Rough figures, taken from calculations and perturbed at random

1. GeO2, interstitial Fe [+2], α-quartz, unpaired electrons: 4: approximate HSE06 hopping barrier for long-range diffusion (along [0 0 1]) 0.43 eV
2. zinc-blende GaP (F-43m), Si on Ga's site next to Te on P's site: approximate HSE06 binding energy of the +2 complex -0.62 eV
3. ZrN (Fm-3m), substitutional Nb on the Zr sublattice diffusing with a Zr vacancy, rock-salt: approximate r2SCAN energy barrier for diffusion (excluding formation) (in all three dimensions) 4.68 eV
4. h-BN (P63/mmc), first-neighbour pair formed by Si substituting for B and the C-on-B substitution: approximate HSE06 +1/0 ionization level above the VBM 3.13 eV
5. wurtzite GaN, aluminum replacing a gallium atom paired with a lithium interstitial: approximate HSE06 binding energy for all-neutral constituents -0.54 eV
6. 4H-SiC (P63mc), nitrogen atom at an interstitial site beside nitrogen on the carbon site: approximate HSE06 (remark: N_i can rearrange into a lower defect) defect-pair binding energy for N_C(+1) + N_i(0) → N_C–N_i(+1) 0.62 eV
7. α-Al2O3, single C atom replacing O immediately neighbouring the La_Al substitutional defect: approximate HSE06 (remark: C_O–La_Al(-2) has rearranged away from the named sites) transition level above valence band (-1/-2) 4.85 eV
8. wurtzite ZnO, complex of indium on the zinc site and sodium substituting for zinc: approximate HSE06 (remark: a level of Na_Zn may be missing) Fermi-level-dependent binding energy at the conduction band's bottom 0.83 eV
9. cubic Sc2O3 (Ia-3), F on the O sublattice as a nearest neighbour of an interstitial H atom: approximate HSE06 binding energy of the neutral pair 3.51 eV
10. B1 MgO, B_Mg-F_O complex: approximate HSE06 (remark: B_Mg–F_O can rearrange into a lower defect) binding energy (positive if they attract) (B_Mg(0) + F_O(+1) → B_Mg–F_O(+1)) 1.21 eV
11. zinc-blende ZnTe, +1 state of mobile interstitial P: approximate HSE06 diffusion barrier (in all three dimensions) 1.11 eV
12. wurtzite AlN, nearest-neighbor pair of titanium substituting for aluminum and beryllium substituting for aluminum: approximate HSE06 binding energy (positive if they attract) (Be_Al(-1) + Ti_Al(-1) → Be_Al–Ti_Al(-2)) -0.77 eV
13. silicon, first-neighbour pair formed by a single Zn atom replacing Si and the Te_Si substitutional defect: approximate HSE06 complex binding energy with E_F at the conduction band's bottom 1.72 eV
14. HfO2 (Pca21), Cr(i) in the +3 charge state, polar orthorhombic, unpaired electrons: 3: approximate r2SCAN rate-limiting migration barrier (along [0 0 1]) 3.24 eV
15. monoclinic ZrO2, Ge_Zr-Mg_Zr pair: approximate HSE06 pair binding energy at total charge -4 -0.2 eV
16. rhombohedral LaAlO3, Mg_Al-N_O pair: approximate HSE06 binding energy (positive if they attract) (Mg_Al(-1) + N_O(+4) → Mg_Al–N_O(+3)) 1.14 eV